Machine-learning estimates, not calculations

When Zn(0001) on LiTaO3(10−10) (lithium niobate structure) is calculated with ML-estimated r²SCAN+rVV10 (remark: this method failed a lab check: a work of adhesion's change between two substrates), the work of separation is 0.55 J/m².
When Li(110) on YPO4(100) (zircon structure) is calculated with ML-estimated r²SCAN+rVV10 (remark: this method failed a lab check: a work of adhesion's change between two substrates), the work of separation is 1.07 J/m².